Predictions of a model fitted to DFT for real and hypothetical materials.

| compound | symmetry | theory | shear modulus [GPa] |
|---|---|---|---|
| triclinic KCoPt2Te8 | No. 2 | ML-DFT (r2SCAN) | 16.1 |
| orthorhombic HfCoSiSbAs | No. 74 | ML-DFT (r2SCAN) | 77 |
| triclinic Na2Ba3Cu2MgGe2SiS12 | No. 1 | ML-DFT (r2SCAN) | 19.4 |
| tetragonal SrFeNi3 | No. 107 | ML-DFT (r2SCAN) | 40.6 |
| tetragonal O2ZnAl | No. 99 | ML-DFT (r2SCAN) | 58 |
| Ni3Fe5O12 | P-4m2 | ML-r2SCAN+U | 71 |
| rhombohedral Ge3TeS3 | No. 160 | ML-r2SCAN+rVV10 | 13.1 |
| Sc5Cu4Ge | P4/mmm | ML-DFT (r2SCAN) | 44.8 |
| trigonal RbSrAu2Sb2 | No. 164 | ML-DFT (r2SCAN) | 20.7 |
| tetragonal Cu2NiBr4 | No. 121 | ML-r2SCAN+rVV10 | 10.5 |
| hexagonal LaRhHg | No. 189 | ML-DFT (r2SCAN) | 24.7 |
| orthorhombic TaCoSi2 | No. 58 | ML-DFT (r2SCAN) | 128 |
| orthorhombic Ra6Al2TeO12 | No. 69 | ML-r2SCAN+rVV10 | 44.4 |
| monoclinic ZnPO3 | No. 9 | ML-DFT (r2SCAN) | 21.7 |
| PtGaSi2 | P-1 | ML-DFT (r2SCAN) | 53 |
| monoclinic SrCo3(P2O7)2 | No. 14 | ML-r2SCAN+U | 51 |
| monoclinic BaSr4V7Ag | No. 7 | ML-DFT (r2SCAN) | 13.1 |
| orthorhombic MnFeCo2Al4 | No. 44 | ML-DFT (r2SCAN) | 91 |
| hexagonal CaNi6Si4 | No. 187 | ML-DFT (r2SCAN) | 74 |
| Ca2Pt3NiAl4 | P-4m2 | ML-DFT (r2SCAN) | 24.7 |
| rhombohedral SrBeCr6B5C2 | No. 166 | ML-DFT (r2SCAN) | 145 |
| DyBiO2S | P3m1 | ML-DFT (r2SCAN) | 55 |
| rhombohedral Ti27Si2B35C7 | No. 160 | ML-DFT (r2SCAN) | 236 |
| hexagonal Ti2SnC | No. 194 | ML-DFT (PBEsol) | 99 |